Estimates from a network trained on simulations for known or invented materials (not first-principles results):

Task: estimate the ML-r2SCAN+rVV10 result for Si15H13KN2OS2 (space group P-1).
Answer: Debye temperature 323 K

Task: estimate the ML-r2SCAN+rVV10 result for BaCaZn2 (space group No. 160).
Answer: Debye temperature 156 K